# Machine-learning estimates for possibly hypothetical materials (not calculations)

Within ML-r²SCAN+rVV10, Ir5KTe8 [#12] is found to have a plasma frequency ωp of 1.24 eV.
Within ML-r²SCAN, Rh4Ga9InLi5 [#123] is found to have a plasma frequency ωp of 5.03 eV.
Pt9Mg2Y [#123] was studied in ML-r²SCAN, where its plasma frequency ωp equals 4.77 eV.
Within ML-r²SCAN, Cu2Pd6Ti [#12] is found to have a plasma frequency ωp of 3.65 eV.
Al4PtCoY2 [#38] was studied in ML-r²SCAN, where its plasma frequency ωp equals 3.60 eV.
La7ZrAl2As14Rh7 [#12] was studied in ML-r²SCAN, where its plasma frequency ωp equals 2.51 eV.
Within ML-r²SCAN, Rh2PtCo3FeZn4 [#25] is found to have a plasma frequency ωp of 4.56 eV.
Ag3Sr6Ge5 [#8] was studied in ML-r²SCAN, where its plasma frequency ωp equals 1.95 eV.
In5Pd3Sr2 [#36] was studied in ML-r²SCAN, where its plasma frequency ωp equals 3.38 eV.
MoW2B [#63] was studied in ML-r²SCAN, where its plasma frequency ωp equals 4.66 eV.
Within ML-r²SCAN, Cu3PdCa2Ge4 [#115] is found to have a plasma frequency ωp of 5.63 eV.
Ag3In2Ca [#123] was studied in ML-r²SCAN, where its plasma frequency ωp equals 6.33 eV.